Properties predicted by machine learning for materials that may not exist (not calculations):

Task: estimate the ML-r²SCAN result for the TiC/β-Ga2O3(100) metal-semiconductor junction.
Answer: interface energy -1.89 J/m²